Surrogate-model predictions

When a Ba3P2O8(0001) (R-3m)/AgScO2(0001) (R-3m) junction is calculated with ML-predicted r²SCAN+rVV10, the ideal work of separation is 1.13 J m-2.
We ran ML-predicted r²SCAN+rVV10 on I4/mmm MoSi2(110) on Fm-3m CeO2(111) (remark: this method failed a lab check: work of separation) and found that its ideal work of separation is 1.62 J m-2.
When the Sn-terminated Ti2SnC(0001)–Cu3Au(111) interface is calculated with ML-predicted r²SCAN+rVV10 (remark: this method has passed no lab check, and failed one on pairs that react), the ideal work of separation is 2.38 J m-2.
We ran ML-predicted r²SCAN+rVV10 on a Pb2OClF(010) (Cmme)/Sr3Ti2O7(001) (I4/mmm) junction and found that its ideal work of separation is 0.34 J m-2.